Approximate values from a learned model for known or invented materials (not first-principles results).

[ML-r²SCAN+rVV10 with HSE06 band edges] YB4(100) [P4/mbm]/Bi2Se3(0001) [R-3m] Schottky contact (remark: this method failed a lab check): electron barrier = -0.55 eV
[ML-r²SCAN] Rb3NpO4(OH)2·3H2O [C2/c]: static permittivity = 7.2
[ML-r²SCAN+rVV10] wolframite-structured InTaO4(010)/CuPd(110) interface (remark: this method failed a lab check): work of separation = 1.39 J/m²
[ML-r²SCAN+rVV10 with HSE06 band edges] Zn2SrS2 [I4_1/amd], V_{S}, at the allowed chemical potentials that minimize its formation energy (remark: further charges may be stable): formation energy with Fermi level in mid gap = 1.90 eV
[ML-HSEsol] Dy(OH)2Cl [P21/m]: energy of formation = -2.29 eV/atom
[ML-r²SCAN+rVV10] glassy 94SiO2-6BaO (mol%) (remark: a learned potential made the glass): density = 2.46 g/cm³
[ML-HSE] Cu2MgGeSeS3 [Cm], P on S's site (remark: further charges may be stable): transition level above valence band (0/-1) = 0.67 eV
[ML-r²SCAN+rVV10] glassy Si0.72Hf0.21Zn0.07O0.445N0.99 (remark: a learned potential made the glass): formation energy = -1.71 eV/atom